The numbers that follow are not calculations or measurements: all are machine-learned estimates of what the specified method would give. Some random noise has been added.

Surrogate HSE06 puts the pair binding energy for a single C adatom in the first coordination shell of a single Co adatom in 1L MoSe2 (remark: all defects neutral) at 1.5 eV.
If surrogate HSE06 is used for a zinc–tellurium divacancy in cubic ZnTe, the resulting complex binding energy (energy cost of separating the pair) for neutral defects is about 3.30 eV.
Result for the Mg-Mo pair (Mg_Si–Mo_i) in diamond cubic silicon (Fd-3m), surrogate HSE06 level, binding energy (positive if they attract) (between neutral defects): 2.10 eV.
Using surrogate HSE06, we find that the binding energy E_b (energy cost of separating the pair) for neutral defects for a substitutional Y dopant adjacent to Au at an interstitial site in Si-I is 2.28 eV.
